Surrogate-model predictions

I4̄2d CuGaTe₂(110) on a Fm3̄m Na₂Te(111) substrate by ML-predicted r²SCAN+rVV10 → work of separation 0.3 J/m²
Pm3̄m VIr₃(100) on a Pnma Ru₂Si(001) substrate by ML-predicted r²SCAN+rVV10 → work of separation 5.42 J/m²
P3̄m1 Ni₂In₃(011̄1) on a Pnma Ca₂Si(100) substrate by ML-predicted r²SCAN+rVV10 (remark: this method failed a lab check: work of separation) → work of separation 1.37 J/m²
LiGaO₂(010) (β-NaFeO2 structure)–Ce(111) interface by ML-predicted r²SCAN+rVV10 (remark: this method failed a lab check: a work of adhesion's change between two substrates) → work of separation 2.24 J/m²
Pb(001) on PdSi(111) (MnP structure) by ML-predicted r²SCAN+rVV10 (remark: this method has passed no lab check, and failed one on pairs that react) → work of separation 1.4 J/m²
Ni₂Si(101) (Co2Si structure)–CuAu(101) interface by ML-predicted r²SCAN+rVV10 (remark: this method has passed no lab check, and failed one on pairs that react) → work of separation 2.96 J/m²
P4/nmm TaMoN(001) on a P2₁/c Pd₇Se₂(001) substrate by ML-predicted r²SCAN+rVV10 → work of separation 1.82 J/m²
P4₂/mnm Ti₂N(110) on an I4/mcm Ta₂Si(101) substrate by ML-predicted r²SCAN+rVV10 → work of separation 4.28 J/m²